Estimates for ideal, clean interfaces

tetragonal CuAl2(110)/hexagonal LaSeF(0001)
functional: estimated r2SCAN+rVV10
remark: this method failed a lab check: work of separation
work of interfacial separation: 1.12 J/m2

I4/mmm TiAl3(001) on Fm-3m TaN(100)
functional: estimated r2SCAN+rVV10
work of interfacial separation: 2.79 J/m2

L12 ScRh3(110)/monoclinic Cu2SiSe3(010)
functional: estimated r2SCAN+rVV10
remark: this method failed a lab check: work of separation
work of interfacial separation: 2.99 J/m2

hexagonal WC(10-10)/monoclinic TiO(20-1)
functional: estimated r2SCAN+rVV10
work of interfacial separation: 4.93 J/m2

fcc Au(110)/monoclinic Nb6C5(021)
functional: estimated r2SCAN+rVV10
work of interfacial separation: 2.73 J/m2

F-43m CdSe(110) on P63/mmc CuAlO2(10-10)
functional: estimated r2SCAN+rVV10
work of interfacial separation: 0.32 J/m2

B2 TiRe(100)/rhombohedral CaCN2(11-20)
functional: estimated r2SCAN+rVV10
remark: this method failed a lab check: work of separation
work of interfacial separation: 1.39 J/m2

B27-TiB(001)/cubic SnF3(100)
functional: estimated r2SCAN+rVV10
remark: this method failed a lab check: work of separation
work of interfacial separation: 3.49 J/m2

hexagonal Mg(10-11)/ε-GaSe(0001)
functional: estimated r2SCAN+rVV10
remark: this method failed a lab check: work of separation
work of interfacial separation: 0.33 J/m2

Li(110) on BaO(001) (rock salt structure)
functional: estimated r2SCAN+rVV10
remark: this method failed a lab check: a work of adhesion's change between two substrates
work of separation (WoS): 0.81 J/m2

tetragonal ZrS(001)/monoclinic SrBi2O4(100)
functional: estimated r2SCAN+rVV10
remark: this method failed a lab check: work of separation
work of interfacial separation: 0.38 J/m2

orthorhombic VB(111)/hexagonal BN(0001)
functional: estimated r2SCAN+rVV10
remark: this method failed a lab check: work of separation
work of interfacial separation: 0.34 J/m2